{"formula": "monoclinic Cu₂HfMnS₄", "sg": "C2/m, no. 12", "xc": "ML-r²SCAN+rVV10 and r²SCAN", "mean energy of the longitudinal polar phonons [meV]": 31.2}
{"formula": "hexagonal S₂Zr", "sg": "P6₃/mmc, no. 194", "case": "Al_Zr, at the allowed chemical potentials that minimize its formation energy", "xc": "ML-r²SCAN+rVV10 with HSE06 band edges", "remark": "further charges may be stable", "E_f(q = -1, EF = E_VBM) [eV]": 2.07}
{"formula": "rhombohedral BaCaF₂", "sg": "R3̄m, no. 166", "xc": "ML-DFT (r2SCAN)", "vibrational contribution to the free energy at 100 K [meV atom⁻¹]": 26.1}
{"formula": "monoclinic CaGa₆Ni₂", "sg": "C2/m, no. 12", "xc": "ML-DFT (r2SCAN)", "lowest of the three principal unscreened plasma energies [eV]": 4.36}
{"formula": "orthorhombic CaLiN", "sg": "Pnma, no. 62", "case": "at 300 kelvin", "xc": "ML-DFT (r2SCAN)", "heat-capacity-weighted mean anharmonic linewidth relative to frequency (%)": 1.76}
{"formula": "orthorhombic Co₂In₁₅IrNi₂Pt", "sg": "Pmn2₁, no. 31", "xc": "ML-DFT (r2SCAN)", "Fermi-level density of states [per eV per atom]": 0.395}
{"formula": "cubic Ag₂BaSi₂Sr", "sg": "P2₁3, no. 198", "xc": "ML-DFT (r2SCAN)", "imaginary part of the dielectric constant due to interband transitions at 1 eV": 18.0}
{"formula": "LaCr(PO4)2", "sg": "I-42m", "xc": "ML-r²SCAN+U", "energy offset ΔE to the next same-spin valence band [eV]": 0.115}
{"formula": "orthorhombic Cu₄Li₃O", "sg": "Immm, no. 71", "xc": "ML-DFT (r2SCAN)", "lightness (L*)": 79.1}
{"formula": "CaWGe3", "sg": "P63/mmc", "xc": "ML-DFT (r2SCAN)", "cohesion energy [eV/atom]": 4.49}
{"formula": "tetragonal AgCd₂InSe₄", "sg": "I4̄2m, no. 121", "case": "at 300 kelvin", "xc": "ML-DFT (r2SCAN)", "frequency at which the normalised accumulated lattice thermal conductivity reaches 50% [cm-1]": 21.5}
{"formula": "trigonal F₆HgInK", "sg": "P3̄1c, no. 163", "xc": "ML-DFT (r2SCAN)", "estimated min. direct gap [eV]": 3.54}
{"formula": "orthorhombic Ca₂P₃Th", "sg": "Fddd, no. 70", "xc": "ML-r²SCAN shifted to the HSE06 gap", "zero-frequency electronic birefringence Δn(0)": 0.124}
{"formula": "P4/mmm NbIr(100) on I4mm BaSrTi2O6(100) [perovskite (110)]", "xc": "ML-r²SCAN+rVV10 with HSE06 band edges", "remark": "this method failed a lab check", "p-type Schottky barrier height [eV]": 3.17}
{"formula": "rhombohedral F₃V", "sg": "R3̄, no. 148", "case": "at 300 kelvin", "xc": "ML-r²SCAN+U", "lattice thermal conductivity κL [W/m-K]": 10.3}
{"formula": "monoclinic Am₂F₈Rb", "sg": "C2/m, no. 12", "xc": "ML-r²SCAN+U", "imaginary part of the dielectric constant due to interband transitions at 3 eV": 0.230}